Machine-learning estimates, not calculations

Task: estimate the ML-estimated hybrid DFT (HSE06) result for the As–Be complex (As_O–Be_Zn) in indium gallium zinc oxide (InGaZnO4) (P2/m, no. 10) (ordered arrangement of the alloy atoms).
Answer: binding energy (positive if they attract) (As_O(-1) + Be_Zn(0) → As_O–Be_Zn(-1)) 0.43 eV